Machine-learning estimates, not calculations

| Compound | Functional | Remark | Work of separation [J/m²] |
|---|---|---|---|
| Pm-3m PdCu3(110) on Fd-3m PrMg2(110) | estimated r²SCAN+rVV10 | - | 3.1 |
| CsPbF3(110)/Sr2Nb2O7(010) interface | estimated r²SCAN+rVV10 | - | 0.6 |
| Ni3P(110)/LaSe(100) interface | estimated r²SCAN+rVV10 | - | 1.9 |
| YCo5(10-10)/NbGa3(101) interface | estimated r²SCAN+rVV10 | - | 4 |
| W2C(010)/NdCd(110) interface | estimated r²SCAN+rVV10 | - | 3.5 |
| Pnma Ni2Ge(001) on I4/mmm Sr4As2O(001) | estimated r²SCAN+rVV10 | this method failed a lab check: work of separation | 1.8 |
| Rh(111)/Gd3BiO3(20-1) interface | estimated r²SCAN+rVV10 | this method failed a lab check: work of separation | 3.2 |
| LuMg(110)/CrB4(101) interface | estimated r²SCAN+rVV10 | - | 3.2 |